Estimated by a model fitted to DFT

Compound & Space group & Case & Functional & Remark & Result \\
\hline
wurtzite GaN & P6$_{3}$mc, No. 186 & complex of Li incorporated on the Ga sublattice and a Ga vacancy & estimated HSE & - & pair binding energy (Fermi energy at mid-gap, positive means attraction) 0.56 eV \\
monoclinic HfO$_{2}$ & P2$_{1}$/c, No. 14 & complex of In incorporated on the Hf sublattice and La incorporated on the Hf sublattice & estimated HSE & shallow levels aren't counted & (0/-2) thermodynamic transition level below the conduction band edge 4.38 eV \\
α-quartz GeO2 & P3121 & Mg on Ge's site next to S on O's site & ML-predicted HSE & - & pair binding energy (neutral defects, positive means attraction) 2.74 eV \\
ordered Hf$_{0.5}$Zr$_{0.5}$O$_{2}$ & Pc, No. 7 & complex of I incorporated on the O sublattice and Ta incorporated on the Hf sublattice, modeled as an ordered alloy & ML-HSE & - & pair binding energy ((I$_{O}$-Ta$_{Hf}$)$^{0}$ from I$_{O}^{0}$ + Ta$_{Hf}^{0}$, positive means attraction) 0.98 eV \\
cubic BN & - & complex of Cl incorporated on the N sublattice and a B self-interstitial & estimated HSE & - & pair binding energy ((Cl$_{N}$-B$_{i}$)$^{0}$ from Cl$_{N}^{+1}$ + B$_{i}^{-1}$, positive means attraction) 4.4 eV \\
C & Fd-3m & Ge on C's site next to Sr on C's site & estimated HSE & shallow levels aren't counted & (0/-1) thermodynamic transition level above the valence band edge 4.15 eV \\
α-Al$_{2}$O$_{3}$ & R$\bar{3}$c, No. 167 & complex of Cd incorporated on the Al sublattice and Mo incorporated on the Al sublattice & ML-predicted HSE & - & pair binding energy (Fermi energy at the conduction band edge, positive means attraction) -0.55 eV \\
SiC & F-43m & Cl migration by the vacancy mechanism, 3C, on C's site, paired with a vacancy of C, charge 0 & surrogate r²SCAN & - & migration barrier 3.83 eV \\